A fitted model's guesses for known or invented materials (not first-principles results).

When amorphous Sb16Se84 is calculated with ML-r2SCAN with HSE06's shift (remark: a learned potential made the glass; this method failed a lab check), the predicted Tauc gap is 1.3 eV.
When V_Se in HfK2Li2Se4 [C2/m] is calculated with ML-DD-RSH-CAM (remark: further charges may be stable), the transition level above valence band (+1/0) is 2.3 eV.
When AsBaCrO6 [P312] is calculated with ML-r2SCAN+U and HSE06, the electronic permittivity is 4.2.
We ran ML-r2SCAN on In3Sr on amorphous Al2O3 (remark: a learned potential made the glass; this method failed a lab check) and found that its effective work function is 3.4 eV.
We ran ML-r2SCAN+rVV10 on a (100) slab of Rb2S2SnTe [Cmc21] and found that its ionization energy is 4.5 eV.
When BrF4Na5 [C2/m] is calculated with ML-r2SCAN+rVV10, the hole mass is 3.1 m_e.
We ran ML-r2SCAN+rVV10 with HSE06 band edges on the Pnnm bismuth oxysulfide (011)/P4/mmm potassium tetrachloropalladate(II) (001) interface and found that its valence offset (film less substrate) is 1.1 eV.
We ran ML-r2SCAN with HSE06 band edges on ScNi2Ga on GaN(0001) (remark: this method failed a lab check) and found that its electron barrier is 0.9 eV.
We ran ML-PBEsol + spin-orbit coupling on Ga3V [I4/mmm] and found that its phonon-limited resistivity at 300 K is 31 μΩ cm.
We ran ML-r2SCAN on MoN6W2 [P-6m2] and found that its electronic permittivity is 14.
We ran ML-r2SCAN on O13PRb5Si2Ti2 [P-1] and found that its bulk modulus is 37 GPa.
We ran ML-r2SCAN+rVV10 with HSE06 band edges on In vacancy in InTe [C2/m] (remark: further charges may be stable) and found that its transition level above valence band (+1/0) is 0.1 eV.
When a neutral O vacancy in AuTaO4 [I4/mcm] (O-rich) is calculated with ML-r2SCAN, the defect formation energy is 2.3 eV.
When the aluminum nitride (10-10)–Ti5Ge3 interface is calculated with ML-r2SCAN with HSE06 band edges (remark: this method failed a lab check), the electron barrier is 2.4 eV.
When a-SiO2/(Cs,Zr)Ox/a-HfO2 (Cs:Zr = 75:25 in the interlayer) is calculated with ML-r2SCAN (remark: a learned potential made the glass; this method failed a lab check; the HfO2 is largely crystalline), the threshold shift is -1.70 V.
When Si0.93Zr0.07O1.085N0.61 glass is calculated with ML-r2SCAN+rVV10 (remark: a learned potential made the glass), the density is 2.8 g/cm³.
We ran ML-r2SCAN with hybrid band edges on Lu0.6Sr0.4O0.79N0.34 on germanium (remark: a learned potential made the glass; this method failed a lab check) and found that its electron barrier is 1.6 eV.
When Ag3Cs4F24Fr2 [I4/mmm] is calculated with ML-r2SCAN, the hole mass is 11 m_e.
When V_Ag in AgCdGaSe4Sn [I-4] is calculated with ML-HSE06 (remark: further charges may be stable), the transition level above valence band (0/-1) is 0.0 eV.
We ran ML-r2SCAN with HSE06 band edges on ScCu2Ga on CdTe(110) (remark: this method failed a lab check) and found that its electron barrier is -0.1 eV.
When Rb3NaBe2H8 [Cc] is calculated with ML-r2SCAN, the energy of formation is -0.3 eV/atom.
We ran an ML model of the study of a defect (r2SCAN, against HSE06's band edges) on Mg_Ga in Ga2SSi [I-42d] (remark: further charges may be stable) and found that its defect's formation energy in mid-gap, under the growth that favours it is 1.8 eV.
We ran ML-r2SCAN+rVV10 on C10H6N2S2 [C2/c] and found that its hole mass is 4 m_e.
We ran an ML model of a learned potential on amorphous Si60Al35Y5 oxynitride with 40% N and found that its density is 2.9 g/cm³.